These calculated values have been blurred a little, so none is exact.

As for Be migration by the interstitial mechanism in TiO2 (P42/mnm, rutile, charge +2), the activation barrier for 3D migration (upper bound) with approximate r2SCAN comes out at about 1.98 eV.
If approximate r2SCAN is used for In hopping between interstitial positions in α-quartz germania (q=+1) (remark: The lowest form's or the saddle's largest moves, in the smaller cell and then in HSE06, add up to over 0.8 Å, so HSE06's value is less sure), the resulting activation barrier for 3D migration (upper bound) is about 1.90 eV.
If approximate r2SCAN is used for Cu hopping between interstitial positions in polar orthorhombic hafnia (q=+2, unpaired electrons: 1), the resulting E$_{m}$ in the (0 1 0) plane (upper bound) is about 2.5 eV.
Method: approximate r2SCAN; property: activation barrier for 3D migration (upper bound); structure: Pd hopping between interstitial positions in rutile germania (q=+2); value: about 1.96 eV.
As for Be hopping between interstitial positions in zircon-type ZrSiO$_{4}$ (q=+2), the activation barrier for 3D migration (upper bound) with approximate r2SCAN comes out at 2.9 eV.
The activation barrier for 3D migration (upper bound) for the W–vacancy pair moving on the Ti sublattice in rutile titanium dioxide (q=-2), according to approximate r2SCAN, is 2.88 eV.
The approximate r2SCAN functional places the activation barrier for 3D migration (upper bound) for N hopping between interstitial positions in tetragonal STO (q=+3) at about 0.41 eV.
For F hopping between interstitial positions in θ-aluminum oxide (q=-1), we find the approximate r2SCAN E$_{m}$ in the (0 0 1) plane (upper bound) to be about 1.90 eV.
What does approximate r2SCAN give for the activation barrier for 3D migration (upper bound) of Ar migration by the interstitial mechanism in SrTiO3 (I4/mcm, tetragonal, charge 0)? about 1.12 eV.
The predicted E$_{m}$ in the (2 0 $\bar{1}$) plane (upper bound) for S hopping between interstitial positions in β-gallium(III) oxide (q=0), using approximate r2SCAN, is 2.20 eV.
Within the approximate r2SCAN approximation, the activation barrier for 3D migration (upper bound) for the Al–vacancy pair moving on the Hf sublattice in monoclinic hafnia (q=-5) (remark: The guest and the vacancy have formal charges of one sign, so they may repel, and be kept together only by the definition) takes the value 3.53 eV.
For F migration by the interstitial mechanism in Al2O3 (C2/m, θ-phase, charge -1), the activation barrier for 3D migration (upper bound) at the approximate r2SCAN level of theory is about 2.14 eV.
